Machine-learning estimates, not calculations

We ran ML-r2SCAN+rVV10 on Hf2Te(001) (C2/m) on a SrGa4O7(110) (C2/c) substrate (remark: this method failed a lab check: work of separation) and found that its work of separation is 1.5 J/m².

We ran ML-r2SCAN+rVV10 on Pd2B(010) (Pnnm) on an InBr(010) (Cmcm) substrate (remark: this method failed a lab check: work of separation) and found that its work of separation is 1.1 J/m².

We ran ML-r2SCAN+rVV10 on Pt(110) (Fm-3m) on a W2B(211) (I4/mcm) substrate and found that its work of separation is 5.3 J/m².

When YPt2(110) (Fd-3m) on a Cu2SiSe3(010) (Cc) substrate is calculated with ML-r2SCAN+rVV10 (remark: this method failed a lab check: work of separation), the work of separation is 2 J/m².

When Pm-3m TiRu(100) on Fm-3m K2Te(111) is calculated with ML-r2SCAN+rVV10 (remark: this method failed a lab check: work of separation), the work of separation is 1 J/m².

When IrO2(110) (P42/mnm) on a Ba2PdF6(100) (Cmce) substrate is calculated with ML-r2SCAN+rVV10 (remark: this method failed a lab check: work of separation), the work of separation is 2.2 J/m².

When Mg(0001) (P63/mmc) on a Mo3Ge(110) (Pm-3n) substrate is calculated with ML-r2SCAN+rVV10, the work of separation is 2.7 J/m².

We ran ML-r2SCAN+rVV10 on Fm-3m Co2MnSi(111) on C2/m Ni3Sn4(20-1) and found that its work of separation is 3.5 J/m².